Formula & Symmetry & Functional & Result \\
\hline
Mg8Ti6Al2VNi10 & Cm & ML-r²SCAN & maximum plasma frequency 2.1 eV \\
Cu2MnCrO6 & Fm-3m & ML-r2SCAN+U & imaginary dielectric function ε2 (interband only) at 0.5 eV 13 \\